Crystal	Symmetry	Theory	Room-temperature resistivity [uOhm cm]
Mg-Ag-Zn compound MgAg₂Zn₄	No. 8	ML-r²SCAN	9.6